Mn2FeAuTi (P4/mmm) / ML-DFT-r2SCAN / absorption cross section per unit volume of a small sphere in water from 400 to 700 nm 14.3 μm²/μm³
Ti5Cu4Mn (P4/mmm) / ML-DFT-r2SCAN / absorption cross section per unit volume of a small sphere in water from 400 to 700 nm 14.1 μm²/μm³
Sr₂Ir₂SbP (P-6m2, no. 187) / ML-DFT-r2SCAN / absorption cross section per unit volume of a small sphere in water from 400 to 700 nm 20.6 μm²/μm³
Mo₄TcGeB₂ (C2/m, no. 12) / ML-DFT-r2SCAN / absorption cross section per unit volume of a small sphere in water from 400 to 700 nm 11.2 μm²/μm³
SrYZnGa₄Rh₃ (P-4m2, no. 115) / ML-DFT-r2SCAN / absorption cross section per unit volume of a small sphere in water from 400 to 700 nm 23.2 μm²/μm³
In3Ga3Po2Sb3Se (Cmcm) / ML-r²SCAN+rVV10 / absorption cross section per unit volume of a small sphere in water from 400 to 700 nm 10.5 μm²/μm³
La2RhGa3 (Pnma) / ML-DFT-r2SCAN / absorption cross section per unit volume of a small sphere in water from 400 to 700 nm 15.2 μm²/μm³
Zr₁₈Sb₂Te₁₀P₃ (Cmm2, no. 35) / ML-DFT-r2SCAN / absorption cross section per unit volume of a small sphere in water from 400 to 700 nm 16.6 μm²/μm³
Ca₃Ge₄Bi (I4/mcm, no. 140) / ML-DFT-r2SCAN / absorption cross section per unit volume of a small sphere in water from 400 to 700 nm 13.3 μm²/μm³
Sc₃MnZn₁₀Rh₁₀ (R-3m, no. 166) / ML-DFT-r2SCAN / absorption cross section per unit volume of a small sphere in water from 400 to 700 nm 15.6 μm²/μm³
SrSnAl₃ (I4mm, no. 107) / ML-DFT-r2SCAN / absorption cross section per unit volume of a small sphere in water from 400 to 700 nm 9.6 μm²/μm³
HfRu₂Cu (P4/mmm, no. 123) / ML-DFT-r2SCAN / absorption cross section per unit volume of a small sphere in water from 400 to 700 nm 12.9 μm²/μm³
Mn₂V₄Zn₄Ga₄Fe₆Au₅ (P-6m2, no. 187) / ML-DFT-r2SCAN / absorption cross section per unit volume of a small sphere in water from 400 to 700 nm 13.6 μm²/μm³
Tm5Ru2 (C2/c) / ML-DFT-r2SCAN / absorption cross section per unit volume of a small sphere in water from 400 to 700 nm 13.5 μm²/μm³
FeMnPdZn (I-4m2, no. 119) / ML-DFT-r2SCAN / absorption cross section per unit volume of a small sphere in water from 400 to 700 nm 15.9 μm²/μm³
ScBi₄S₁₁ (P2₁/m, no. 11) / ML-r²SCAN+rVV10 / absorption cross section per unit volume of a small sphere in water from 400 to 700 nm 5.29 μm²/μm³
LaWMnGe₂ (I-4m2, no. 119) / ML-DFT-r2SCAN / absorption cross section per unit volume of a small sphere in water from 400 to 700 nm 12.7 μm²/μm³
Zr2Zn2Si2BiPd11 (Cm) / ML-DFT-r2SCAN / absorption cross section per unit volume of a small sphere in water from 400 to 700 nm 14.2 μm²/μm³
YCu₂GePt₉Rh₂ (Cmcm, no. 63) / ML-DFT-r2SCAN / absorption cross section per unit volume of a small sphere in water from 400 to 700 nm 13.5 μm²/μm³
La₁₀Bi₃Te₂Se (R-3m, no. 166) / ML-r²SCAN+rVV10 / absorption cross section per unit volume of a small sphere in water from 400 to 700 nm 20.0 μm²/μm³
PtAg₆Y₅ (F222, no. 22) / ML-DFT-r2SCAN / absorption cross section per unit volume of a small sphere in water from 400 to 700 nm 29.6 μm²/μm³
Ba20Zn2Ag7O8 (P3) / ML-DFT-r2SCAN / absorption cross section per unit volume of a small sphere in water from 400 to 700 nm 32.0 μm²/μm³
Pt₁₄InTe (P4/mmm, no. 123) / ML-DFT-r2SCAN / absorption cross section per unit volume of a small sphere in water from 400 to 700 nm 13.7 μm²/μm³
Ti₂NiCu₃ (Fddd, no. 70) / ML-DFT-r2SCAN / absorption cross section per unit volume of a small sphere in water from 400 to 700 nm 12.5 μm²/μm³
SrMnRhP₂ (I-4m2, no. 119) / ML-DFT-r2SCAN / absorption cross section per unit volume of a small sphere in water from 400 to 700 nm 17.9 μm²/μm³
Sr₆PtIr₅ (Cmmm, no. 65) / ML-DFT-r2SCAN / absorption cross section per unit volume of a small sphere in water from 400 to 700 nm 26.9 μm²/μm³
Hf₃MgSc₂Cu₆ (R-3, no. 148) / ML-DFT-r2SCAN / absorption cross section per unit volume of a small sphere in water from 400 to 700 nm 21.6 μm²/μm³
Ag₃As₂Se (Immm, no. 71) / ML-DFT-r2SCAN / absorption cross section per unit volume of a small sphere in water from 400 to 700 nm 22.1 μm²/μm³
Sm3CuAl2 (Cmmm) / ML-DFT-r2SCAN / absorption cross section per unit volume of a small sphere in water from 400 to 700 nm 14.4 μm²/μm³
Sn15VTe16 (Im-3m) / ML-r²SCAN+rVV10 / absorption cross section per unit volume of a small sphere in water from 400 to 700 nm 7.98 μm²/μm³
CaMo₂As₆ (Immm, no. 71) / ML-DFT-r2SCAN / absorption cross section per unit volume of a small sphere in water from 400 to 700 nm 8.91 μm²/μm³
Pd₃PtGa (Cmcm, no. 63) / ML-DFT-r2SCAN / absorption cross section per unit volume of a small sphere in water from 400 to 700 nm 16.9 μm²/μm³